Machine-learning estimates, not calculations

Formula & Method & Remark & Ideal work of separation [J/m2] \\
\hline
NbSe2 (0001) grown on LuMg (111) & ML-estimated r2SCAN+rVV10 & - & 2.38 \\
MgTe2O5 (001) grown on Gd3GaO6 (110) & ML-estimated r2SCAN+rVV10 & - & 0.89 \\
Ta (100) grown on InGaO3 (10-12) & ML-estimated r2SCAN+rVV10 & this method failed a lab check: work of separation & 3.52 \\
Ru2Si (010) grown on cubic ZnS (110) & ML-estimated r2SCAN+rVV10 & this method failed a lab check: work of separation & 1.73 \\
WN (10-10) grown on ScS (100) & ML-estimated r2SCAN+rVV10 & - & 2.12 \\
Pa-3 CoS2(100) on Pm-3m Ba3SnO(110) & ML-estimated r2SCAN+rVV10 & - & 1.41 \\
LaSe (100) grown on Mo2B (001) & ML-estimated r2SCAN+rVV10 & - & 2 \\
Fm-3m Pb(110) on C2/c BiVO4(010) & ML-estimated r2SCAN+rVV10 & this method failed a lab check: work of separation & 0.62 \\
Nb2GaC (0001) grown on BeTe (110) & ML-estimated r2SCAN+rVV10 & this method failed a lab check: work of separation & 2.26 \\
BaMoO3 (111) grown on LiGa (111) & ML-estimated r2SCAN+rVV10 & - & 1.81 \\
Cu (111) grown on BaAu2P4 (001) & ML-estimated r2SCAN+rVV10 & this method failed a lab check: work of separation & 2.14 \\
Ni(001) on Sr-ended SrMoO3(001) (cubic perovskite structure) & ML-estimated r2SCAN+rVV10 & this method has passed no lab check, and failed one on pairs that react & 1.47 \\
IrGe4 (10-11) grown on Pt (111) & ML-estimated r2SCAN+rVV10 & - & 3.25 \\
ZrSiO4 (100) (zircon type) with a Sr (001) overlayer & ML-estimated r2SCAN+rVV10 & this method failed a lab check: a work of adhesion's change between two substrates & 1 \\
ZrRh3 (100) grown on NbGa3 (101) & ML-estimated r2SCAN+rVV10 & - & 4.2 \\
Ta(110) on WSi-ended W5Si3(110) (W5Si3 structure) & ML-estimated r2SCAN+rVV10 & this method has passed no lab check, and failed one on pairs that react & 5.1 \\
LiTl (110) grown on cubic CdSe (110) & ML-estimated r2SCAN+rVV10 & this method failed a lab check: work of separation & 0.88 \\
TiIr3 (100) grown on TiGa3 (112) & ML-estimated r2SCAN+rVV10 & - & 4.59 \\
Ru5Si3 (010) grown on NaLuS2 (0001) & ML-estimated r2SCAN+rVV10 & this method failed a lab check: work of separation & 0.79 \\
V3B4 (001) grown on As2O5 (100) & ML-estimated r2SCAN+rVV10 & this method failed a lab check: work of separation & 3.77 \\
NiSi (011) grown on SrZn2As2 (10-11) & ML-estimated r2SCAN+rVV10 & this method failed a lab check: work of separation & 1.41 \\
P63/mmc Mg(0001) on I4/m CsAgO(110) & ML-estimated r2SCAN+rVV10 & this method failed a lab check: work of separation & 0.58 \\
orthorhombic SrZrO3 (010) grown on SrMg2Bi2 (0001) & ML-estimated r2SCAN+rVV10 & - & 1.21 \\
RuB2 (100) grown on RuO2 (101) & ML-estimated r2SCAN+rVV10 & - & 3.42 \\